Predictions of a model fitted to DFT for real and hypothetical materials (not first-principles results)

Within ML-r²SCAN+rVV10 with HSE06 band edges, cubic Si(111) covered by orthorhombic Ca2SiO4(010), fit 3 is found to have a valence band offset E_v(film) − E_v(substrate) of -3.57 eV.